Output of a DFT surrogate for known or invented materials (not first-principles results).

triclinic Ru3MoBaSe3O16 (P-1) was studied in ML-HSEsol, where its estimated E_g equals 1.58 eV.
Within ML-PBE0, cubic AgNaK2F6 (Fm-3m) is found to have an estimated E_g of 4.00 eV.
Within ML-HSE06, monoclinic Pb2Mg2AsP3 (C2) is found to have an estimated E_g of 0.98 eV.
Within ML-HSE06, rhombohedral Ag3TeSe3I (R3m) is found to have an estimated E_g of 1.69 eV.
orthorhombic TiAl2O5 (Cmcm) was studied in ML-HSE06+D3, where its estimated E_g equals 4.77 eV.
Within ML-HSE06, tetragonal Cu3YBa2O6 (P4/mmm) is found to have an estimated E_g of 2.34 eV.
Rb4Be2Pd3O9 (P212121) was studied in ML-HSE06, where its estimated E_g equals 2.82 eV.
Within ML-HSE06, tetragonal Zn3Be3Zr4Hf2N12 (I-4) is found to have an estimated E_g of 2.61 eV.
Ti7In2SnBr24 (C2) was studied in ML-HSE06, where its estimated E_g equals 1.78 eV.
Within ML-HSE06, triclinic C17H22O5S (P1) is found to have an estimated E_g of 4.71 eV.
CoAl4O7 (Cmcm) was studied in ML-HSE06, where its estimated E_g equals 4.49 eV.
tetragonal Cd2MgF6 (P42/mnm) was studied in ML-HSE06, where its estimated E_g equals 5.90 eV.
Within ML-HSE06, monoclinic Li6YB3O9 (P21/c) is found to have an estimated E_g of 6.70 eV.
Within ML-HSE06, monoclinic Sn4AlS6 (Cc) is found to have an estimated E_g of 0.30 eV.
tetragonal TaLaN3 (P4) was studied in ML-HSE06, where its estimated E_g equals 1.34 eV.
Within ML-HSE06, Ba4AgInSe6 (P21/c) is found to have an estimated E_g of 2.45 eV.
Within ML-G0W0 with spin-orbit coupling, cubic BiK3Te3 (P213) is found to have an estimated E_g of 2.43 eV.
Within ML-HSE06, cubic Rh5AgCu3Se8S8 (F-43m) is found to have an estimated E_g of 0.00 eV.
monoclinic SnCaFr4Cl8 (C2/c) was studied in ML-HSE06, where its estimated E_g equals 4.39 eV.
Rb2PuNpTeSe3 (P21) was studied in ML-GW (G0W0 from r2SCAN), where its estimated E_g equals 1.47 eV.
hexagonal WTi6O3 (P63/mmc) was studied in ML-HSE06, where its estimated E_g equals 0.00 eV.
Cs2CeBr6 (R-3) was studied in ML-HSE06, where its estimated E_g equals 2.67 eV.
Within ML-HSE06, TlTaF6 (R-3m) is found to have an estimated E_g of 6.52 eV.
Within ML-GW (G0W0 from r2SCAN), BaCa2Y6O12 (P-6) is found to have an estimated E_g of 5.32 eV.